Surrogate-model predictions

With ML-r2SCAN+rVV10, we obtain for Co (0001) [P6_3/mmc] grown on Mg3Sb2 (0001) [P-3m1] (remark: this method failed a lab check: work of separation) a W_sep of 1.92 J/m².

With ML-r2SCAN+rVV10, we obtain for Ti3B4 (001) [Immm] grown on Ti (10-10) [P6_3/mmc] a W_sep of 3.9 J/m².